Rough figures, taken from calculations and perturbed at random

1. In2O3 (space group Ia-3), Cl migration by the vacancy mechanism, bixbyite, on O's site, paired with a vacancy of O, charge +3: approximate DFT-HSE06 migration barrier in all three dimensions 2.25 eV
2. ZnS (space group F-43m), H migration by the interstitial mechanism, zinc-blende, charge +1: approximate DFT-r2SCAN migration barrier in all three dimensions 0.2 eV
3. Si3N4 (space group P63/m), C migration by the interstitial mechanism, β-phase, charge -2: approximate DFT-r2SCAN E<sub>m</sub> along [0 0 1] 1.58 eV
4. Si (space group Fd-3m), As migration by the interstitial mechanism, diamond-cubic, charge -1: approximate DFT-HSE06 migration barrier in all three dimensions 0.79 eV
5. ZrN (space group Fm-3m), C migration by the vacancy mechanism, rock-salt, on N's site, paired with a vacancy of N: approximate DFT-r2SCAN migration barrier in all three dimensions 4.56 eV
6. wurtzite AlN, Sn interstitial migration, q = 0: approximate DFT-r2SCAN (remark: r2SCAN's barrier changed by +0.33 eV from the smaller supercell to the larger, so it may not be converged in the cell's size) E<sub>mig</sub> within the (0 0 1) plane 1.17 eV
7. zincblende AlAs, Si interstitial migration, q = +2: approximate DFT-r2SCAN (remark: At the highest saddle the closed shell isn't the lowest electronic state) migration barrier in all three dimensions 1.76 eV
8. polar orthorhombic HfO<sub>2</sub>, V<sub>Hf</sub>-mediated Sc<sub>Hf</sub> diffusion, q = -5: approximate DFT-HSE06 (remark: The guest and the vacancy have formal charges of one sign, so they may repel, and be kept together only by the definition; The r2SCAN search in 96 sites also met a path whose top is at only about 2.2 eV) E<sub>m</sub> along [0 0 1] 2.96 eV
9. hexagonal BN, He interstitial migration, q = 0: approximate DFT-HSE06 E<sub>mig</sub> within the (0 0 1) plane 0.03 eV
10. Y2O3 (space group Ia-3), C migration by the interstitial mechanism, bixbyite, charge -2: approximate DFT-r2SCAN E<sub>m</sub> along [0 1 0] 1.67 eV
11. diamond-cubic Ge, V<sub>Ge</sub>-mediated In<sub>Ge</sub> diffusion, q = -1: approximate DFT-r2SCAN (remark: At the lowest form or the saddle a carrier is only weakly bound, and spreads over much of the supercell) migration barrier in all three dimensions 1.63 eV
12. cuprite Cu<sub>2</sub>O, Mo interstitial migration, q = +2: approximate DFT-r2SCAN (remark: The search reached its limit of time before it had tried every likely hop, so a lower path is likelier than usual) migration barrier in all three dimensions 1.69 eV